Estimates for ideal, clean interfaces

ML-estimated r2SCAN+rVV10 predicts that the Ca(001)/WSi2(101) (molybdenum disilicide structure) interface (remark: this method has passed no lab check, and failed one on pairs that react) has a work of separation of 2.32 J/m².